# Properties predicted by machine learning for known or invented materials

LiAcGe2N4 (space group P2_1/m) | ML-r2SCAN shifted to the HSE06 gap | static refractive index n(0) 2.29
KF (100)/K2UO4 (001) interface | ML-r2SCAN+rVV10 with HSE06 band edges | conduction band step from K2UO4 to KF 2.20 eV
TiO2 (101) (I4_1/amd)/Ge4As2Te7 (0001) stack | ML-r2SCAN+rVV10 | shortest nearest-neighbor distance across the interface 3.05 Å
NiSeO3 (space group Pbca) | ML-r2SCAN+U | total magnetic moment per atom 0.000 Bohr magnetons per atom
BaPdGa (space group P213), neutral Pd vacancy, Pd-rich | ML-r2SCAN meta-GGA | change in net magnetic moment -0.01 μ_B
FeMnGe2 (space group P3) | ML-r2SCAN+rVV10 | cohesive energy Ec 4.12 eV atom⁻¹
Ag2GeSeS2 (space group Cmc2_1) | ML-r2SCAN meta-GGA | lattice vibrational free energy at 1000 K -464 meV/atom
Sr2Mg2Al (space group C2/m) | ML-r2SCAN meta-GGA | reflectivity (633 nm) 61.6 %
AlxGa1−xN (x = 0.375)–In0.25Al0.1875Ga0.5625N heterointerface grown on Al0.8125Ga0.1875N(0001) | ML-HSE06 + spin-orbit coupling | predicted energy gap of In0.25Al0.1875Ga0.5625N 2.61 eV
Hf5Al3Fe2N10 (space group Cm) | ML-r2SCAN meta-GGA | cell volume per atom 10.9 Å³/atom
ZrSrGe2O7 (space group C2) | ML-r2SCAN meta-GGA | isochoric specific heat capacity (298 K) 0.468 kJ/(kg K)
Ru3La6Te (space group P2_1/m) | ML-r2SCAN meta-GGA | Curie-Weiss temperature θCW 28 K